Output of a DFT surrogate for known or invented materials (not first-principles results).

At the ML-HSE06 level, Y3SbSe6 in Cmc2_1 shows an estimated band gap of 1.41 eV.